# Neural-network predictions (not simulated directly)

* Sn2GeRuS4 (space group P1), S on Sn's site: ML-HSE06 (remark: further charges may be stable) ε(0/−) − E_v 0.92 eV
* PbHf24Si7O64(001) slab (space group P-42m), from the bulk band edges: ML-HSE06 E_vac − E_VBM 8.72 eV
* In (space group I4/mmm), single zinc impurity atom: ML-r²SCAN solution enthalpy referenced to the pure solute element 0.41 eV
* RbCa4Ni7As9(001) slab (space group P1): ML-r²SCAN+rVV10 work function 2.04 eV
* Bi2O2(SeO4) (space group C2/c), neutral O vacancy, O-rich: ML-r²SCAN defect formation energy 1.27 eV
* LiLu4MgPt4Bi5 (space group P3m1): ML-r²SCAN ħω_p 1.95 eV
* LaYIn2Se4 (space group P2/m): ML-r²SCAN r2SCAN electronic dielectric constant 8.3
* BaZn3As3 (space group Pm-3n): ML-r²SCAN G 12.4 GPa